Output of a DFT surrogate for possibly hypothetical materials (not first-principles results).

When RbPtO2 (Cmcm) is calculated with ML-r2SCAN+rVV10, the density of states effective mass of holes is 7 mₑ.
We ran ML-r2SCAN+rVV10 on C12H22O4Pb (P-1) and found that its density of states effective mass of holes is 7 mₑ.
We ran ML-r2SCAN+rVV10 on CsTmSiS4 (P212121) and found that its density of states effective mass of holes is 4 mₑ.
When FrCaLaCl6 (P-31c) is calculated with ML-r2SCAN+rVV10, the density of states effective mass of holes is 12 mₑ.
When Pd2In2O7 (C2/m) is calculated with ML-r2SCAN meta-GGA, the density of states effective mass of holes is 4 mₑ.
We ran ML-r2SCAN+rVV10 on C12H8Eu2Br4O14 (C2/c) and found that its density of states effective mass of holes is 6 mₑ.
We ran ML-r2SCAN meta-GGA on AgPdAs2O6 (C2/c) and found that its density of states effective mass of holes is 7 mₑ.
We ran ML-r2SCAN+rVV10 on La3YSe6 (Cmc21) and found that its density of states effective mass of holes is 1.6 mₑ.
When Li2CaGeSe2S2 (C2) is calculated with ML-r2SCAN meta-GGA, the density of states effective mass of holes is 0.8 mₑ.
We ran ML-r2SCAN+rVV10 on Cs3Rb3Bi2 (P3m1) and found that its density of states effective mass of holes is 5 mₑ.
We ran ML-r2SCAN meta-GGA on ScF3 (R-3c) and found that its density of states effective mass of holes is 17 mₑ.
We ran ML-r2SCAN+rVV10 on MgAu2Se2 (C2/m) and found that its density of states effective mass of holes is 1.0 mₑ.
We ran ML-HSE06 with spin–orbit coupling on CsNa2P11 (P21) and found that its density of states effective mass of holes is 3.6 mₑ.
We ran ML-r2SCAN meta-GGA on Ba2EuNpO6 (Fm-3m) and found that its density of states effective mass of holes is 5 mₑ.
When MnHfS3 (P21/m) is calculated with ML-r2SCAN+rVV10, the density of states effective mass of holes is 2.1 mₑ.
When In(OH)Se (Cmc21) is calculated with ML-r2SCAN+rVV10, the density of states effective mass of holes is 2.1 mₑ.